Rough figures, taken from calculations and perturbed at random

Task: estimate the approximate HSE06 result for a vacancy–Al defect pair (VO–AlHf) in orthorhombic HfO2 (Pca2_1).
Answer: (0/−1) acceptor level above the valence band 4.5 eV

Q: What does approximate HSE06 give for Mg on Si's site next to interstitial C in 4H-SiC (P63mc) (remark: Mg_Si–C_i can rearrange into a lower defect)?
A: The (0/−1) acceptor level above the valence band is 1.81 eV.

Task: estimate the approximate HSE06 result for As on Si's site next to a vacancy of Si in diamond cubic Si (Fd-3m).
Answer: (0/−1) acceptor level above the valence band 0.25 eV

Task: estimate the approximate HSE06 result for Ga on Al's site next to a vacancy of Al in wurtzite AlN (P63mc) (remark: Ga_Al–v_Al can rearrange into a lower defect).
Answer: (−1/−2) double acceptor level above the valence band 2.8 eV